Within ML-r2SCAN with HSE06 band edges, a ReSi/InGaP2 (001) stack (remark: this method failed a lab check) is found to have a p-type Schottky barrier height of 0.92 eV.
HfZrZnN (space group #63) was studied in ML-DFT-r2SCAN, where its second-order elastic constant C33 equals 305 GPa.